Properties predicted by machine learning for materials that may not exist.

Task: estimate the ML-r2SCAN+rVV10 result for pyrochlore La2Sn2O7(100) with a cubic InSb(110) overlayer (remark: this method failed a lab check).
Answer: work of interfacial separation 1.11 J m⁻²

Q: What does ML-r2SCAN+rVV10 give for Im-3m Ta(110) on I-42d CuInSe2(101) (remark: this method failed a lab check)?
A: The work of interfacial separation is 2.76 J m⁻².

Task: estimate the ML-r2SCAN+rVV10 result for body-centered cubic Nb(100) with a NaCl-type LiI(100) overlayer (remark: this method failed a lab check).
Answer: work of interfacial separation 0.98 J m⁻²

Task: estimate the ML-r2SCAN+rVV10 result for hexagonal PdTe(10-10) with a MgCu2-type ZrW2(111) overlayer (remark: this method failed a lab check).
Answer: work of interfacial separation 3.51 J m⁻²